Learned estimates of DFT results for possibly hypothetical materials

We ran ML-r2SCAN+U and HSE06 on GaRh2V3O12 [P-1, No. 2] and found that its electronic part of the relative permittivity (εel) is 5.21.

When Sr3Y4O9 [R32, No. 155] is calculated with ML-DFT-r2SCAN, the ion-clamped dielectric constant (r²SCAN) is 3.67.

We ran ML-r2SCAN+rVV10 on Hg7SnP4I6 [P-1, No. 2] and found that its bulk modulus B0 is 26.5 GPa.

We ran ML-r2SCAN+rVV10 on Y10Ge3Se7 [C2/m, No. 12] and found that its estimated energy gap is 0.00 eV.

We ran ML-DFT-r2SCAN on Sr3V2Cd2O10 [Cmmm, No. 65] (remark: without LO-TO splitting) and found that its highest optical phonon frequency at Γ is 873 cm^-1.

We ran ML-DFT-r2SCAN on Ce7O12 [R-3, No. 148] and found that its enthalpy of formation is -3.78 eV per atom.

When Fm-3m Cu(100) on P63/mmc Al5C3N(0001) is calculated with ML-r2SCAN+rVV10 with HSE06 band edges (remark: this method failed a lab check), the Ec − EF at the interface is 0.71 eV.

We ran ML-r2SCAN+U on SrBeMn2O5 [P4/mmm, No. 123] and found that its elastic shear modulus is 92 GPa.

When CsTlP2S6 [Imm2, No. 44] is calculated with ML-DFT-r2SCAN, the static k value is 9.6.

When PtSn2(111)/BaCO3(001) is calculated with ML-r2SCAN+rVV10 (remark: this method failed a lab check), the work of separation per unit area is 0.40 J/m^2.

We ran ML-RPBE on the (100) La7Pt4Au surface [Cm, No. 8] and found that its RPBE adsorption energy of N is -1.34 eV.

When InAgBi2 [P4/nmm, No. 129] is calculated with ML-DFT-r2SCAN, the bulk resistivity at room temperature is 37.1 μΩ·cm.